# Neural-network predictions for known or invented materials

La2Sb on AlN(0001) by ML-r²SCAN => specific interfacial energy 1.39 J/m^2
BePd on silicon(100), with segregated Y by ML-r²SCAN => specific interfacial energy 0.35 J/m^2